At the ML-r2SCAN+rVV10 level, the YScCrGe$_{5}$(10$\bar{1}$) surface (No. 2) shows an electron work function of 4.14 eV.

At the ML-DFT (r2SCAN) level, the Rh$_{3}$In$_{3}$Bi$_{4}$(110) surface (No. 229) shows an electron work function of 4.09 eV.

According to ML-DFT (r2SCAN), the Zr$_{2}$CSe$_{2}$(0001) surface (No. 164) has an electron work function of 5.77 eV.

According to ML-DFT (r2SCAN), the Y$_{6}$Pd$_{2}$Si(10$\bar{1}$1) surface (No. 166) has an electron work function of 3.11 eV.

At the ML-DFT (r2SCAN) level, the (102) surface of WFe2Ni9 (P4/mmm) shows an electron work function of 4.91 eV.

At the ML-DFT (r2SCAN) level, the (105) surface of Au4Al3 (I4/mmm) shows an electron work function of 4.64 eV.

According to ML-r2SCAN+rVV10, the Sr$_{3}$TiBO$_{2}$N(111) surface (No. 129) has an electron work function of 2.40 eV.

According to ML-DFT (r2SCAN), the (010) surface of Lu2Sc4SiAs5 (Cmcm) has an electron work function of 4.54 eV.